formula & space group & system & method & remark & result \\
\hline
MgAg$_6$Ge & #123 & - & ML-r²SCAN & - & bulk modulus 92 GPa \\
amorphous tin indium zirconium oxide (In/(Sn+In+Zr) = 0.36, Zr/(Sn+In+Zr) = 0.09) & - & - & ML-r2SCAN+rVV10 & a learned potential made the glass & E 122 GPa \\
MgGeAs$_2$(001) [I$\bar{4}$2d] on top of BeTe(100) [F$\bar{4}$3m] & - & - & ML-r2SCAN+rVV10 with HSE06 band edges & - & valence band offset ΔE$_v$ (positive if lower in the substrate) -0.06 eV \\
Ti$_{0.8}$B$_{0.2}$O$_{1.9}$/AlGaAs$_2$ gate stack & - & - & ML-r2SCAN with hybrid band edges & a learned potential made the glass; this method failed a lab check & conduction band discontinuity (insulator minus the semiconductor) -0.02 eV \\
Ni$_3$RhRu$_2$Al$_3$ & #189 & - & ML-r²SCAN & - & rigidity modulus 81 GPa \\
Nb$_{18}$Sn$_2$BiSbP$_2$ & #160 & - & ML-r²SCAN & - & plasma frequency 2.42 eV \\
K$_2$Sn$_2$Se$_3$ & #199 & - & ML-r2SCAN+rVV10, without spin-orbit coupling, averaged at 300 K, over all directions & - & average hole effective mass 0.36 m0 \\
a-Hf–Se (33 at.% Hf and 67 at.% Se) & - & - & ML-r²SCAN & a learned potential made the glass & static relative permittivity 18.0 \\
amorphous lead tellurium oxide (Te/(Pb+Te) = 0.29) & - & - & ML-r2SCAN+rVV10 & a learned potential made the glass & ρ 7.47 g cm⁻³ \\
Pm-3m Ni3Si(110) on R-3 CaPdF6(01-12) & - & - & ML-r2SCAN+rVV10 with HSE06 band edges & this method failed a lab check & Φ$_{Bn}$ 0.85 eV \\
amorphous Si69Sc22Al9 oxide & - & - & ML-r²SCAN & a learned potential made the glass & form. energy -3.07 eV/atom \\
Ni2MnAl & Fm-3m & neutral Ni vacancy, Ni-rich & ML-r²SCAN & - & formation energy 0.98 eV \\
Ba$_2$Li$_2$Hf$_3$Zr$_2$S$_{17}$ & #25 & neutral sulfur vacancy, S-rich & ML-r²SCAN & - & formation energy 0.19 eV \\
La6PtCl11 & C2/m & - & ML-r2SCAN+rVV10 & - & effective mass of electrons 3.3 m0 \\
Gd$_2$GeB$_2$O$_8$ & #64 & oxygen vacancy hopping, ion charge: -2, path: the easiest & ML-r2SCAN on a learned potential's paths & - & E$_{mig}$ 0.69 eV \\
Sr$_2$Ca$_3$Ga$_6$Hg$_6$Au$_9$ & #99 & (001) face & ML-r²SCAN & - & electron work function 3.98 eV \\